Correction: the ML-estimated bandgap of H$_{9}$Li$_{2}$Re is 5.1 eV. Correction: the ML-estimated bandgap of bismuth gallium oxide (Bi$_{0.03}$Ga$_{1.97}$O$_{3}$) is 4.9 eV. Correction: the ML-estimated bandgap of Y3Ge5N9O (Pbcm) is 3.2 eV. Correction: the ML-estimated bandgap of Sr$_{0.95}$Ba$_{0.05}$SeO$_{4}$ is 4.9 eV. Correction: the ML-estimated bandgap of Ga$_{2}$Na$_{2}$As$_{2}$S$_{9}$ is 3.0 eV. Correction: the ML-estimated bandgap of Rb1.75Cs0.25MoO4 is 4.8 eV. Correction: the ML-estimated bandgap of Ag3PSe4 is 1.7 eV. Correction: the ML-estimated bandgap of rubidium samarium palladium oxide (Rb$_{2}$Sm$_{6}$Pd$_{3}$O$_{13}$) is 2.5 eV.